A fitted model's guesses

formula & symmetry & method & Debye temperature from the mean phonon frequency [K] \\
\hline
Ca$_2$YVO$_6$ & P2$_1$/m, monoclinic & ML-r2SCAN+U & 641 \\
DyIr2Pb2 & I4/mmm & ML-DFT-r2SCAN & 182 \\
ZnPdO3 & R3c & ML-DFT-r2SCAN & 689 \\
HfP$_2$ & Pnma, orthorhombic & ML-DFT-r2SCAN & 461 \\
Sc$_2$WC$_3$ & Pbam, orthorhombic & ML-DFT-r2SCAN & 764 \\
AgCuAl$_2$Se$_4$ & I$\bar{4}$2m, tetragonal & ML-DFT-r2SCAN & 336 \\
NiAu$_3$ & Cmmm, orthorhombic & ML-DFT-r2SCAN & 208 \\
Ti$_4$C$_2$ON & P2/m, monoclinic & ML-DFT-r2SCAN & 782 \\
ordered Ga$_{0.5}$In$_{0.5}$Ag & Fm$\bar{3}$m, cubic & ML-DFT-r2SCAN & 171 \\
AgMg2InSe4 & Cm & ML-r2SCAN+rVV10 & 295 \\
Sr$_2$ZnAs$_2$ & Cmc2$_1$, orthorhombic & ML-r2SCAN+rVV10 & 248 \\
LaAgTeSe & P21 & ML-r2SCAN+rVV10 & 194 \\
Mg2YPS6 & R-3 & ML-DFT-r2SCAN & 457 \\
Cs3Na3Ta2O16 & Cm & ML-DFT-r2SCAN & 625 \\
Cs$_2$CdBr$_4$ & I4/mmm, tetragonal & ML-r2SCAN+rVV10 & 148 \\
Rb$_6$Mg$_3$Sn$_3$Te$_4$S$_8$ & P$\bar{4}$2m, tetragonal & ML-r2SCAN+rVV10 & 287 \\
ZrSnPb5O14 & Imm2 & ML-DFT-r2SCAN & 613 \\
Sr$_5$Bi$_3$F & I4/mcm, tetragonal & ML-r2SCAN+rVV10 & 200 \\
SrMgHf$_2$Ge$_2$O$_{10}$ & P2$_1$, monoclinic & ML-DFT-r2SCAN & 714 \\
CsLaTeO$_3$ & C2/m, monoclinic & ML-DFT-r2SCAN & 438 \\
KNaLaNiF$_7$ & P2$_1$, monoclinic & ML-r2SCAN+U & 435 \\
In$_9$Ga$_4$BiP$_{12}$ & R3, rhombohedral & ML-r2SCAN+rVV10 & 390 \\
As$_2$P$_2$SeS & P$\bar{6}$, hexagonal & ML-r2SCAN+rVV10 & 421 \\
NaNiInF6 & P-31c & ML-DFT-r2SCAN & 501 \\
CrFeB8 & P2/m & ML-DFT-r2SCAN & 1118 \\
InN$_2$H$_5$ & Immm, orthorhombic & ML-r2SCAN+U+rVV10 & 2153 \\
ordered Ba$_{0.5}$Sr$_{0.5}$S & F$\bar{4}$3m, cubic & ML-DFT-r2SCAN & 276 \\
Cs$_2$CaH$_4$ & I4/mmm, tetragonal & ML-DFT-r2SCAN & 824 \\
AuGaSn & P-1 & ML-DFT-r2SCAN & 194 \\
K$_2$YF$_5$ & Pnma, orthorhombic & ML-DFT-r2SCAN & 415 \\
BaSb$_2$C$_2$ & I4/mcm, tetragonal & ML-DFT-r2SCAN & 565 \\
Mg$_5$Si$_5$Ag$_{10}$Se$_8$S$_{12}$ & I$\bar{4}$2m, tetragonal & ML-DFT-r2SCAN & 381 \\